Machine-learning estimates for materials that may not exist (not first-principles results)

ML-HSE06 hybrid DFT gives Mg substituting for Ga (MgGa) in ordered In0.5Ga1.5O3 (space group P-1) (remark: further charges may be stable) a transition level above valence band (0/-1) of 0.81 eV. ML-HSE06 hybrid DFT predicts that F substituting for O (FO) in Rb2Li14Pb3O14 (space group Immm) (remark: further charges may be stable) has a transition level above valence band (0/-1) of 2.93 eV. ML-r²SCAN with HSE06 band edges gives a Li monovacancy (VLi) in Li8N2Se (space group I41md) (remark: further charges may be stable) a transition level above valence band (0/-1) of 0.71 eV. ML-HSE06 hybrid DFT gives Al on Si's site in Cu2CaSiSe4 (space group Pmn21) (remark: further charges may be stable) a transition level above valence band (0/-1) of 0.09 eV.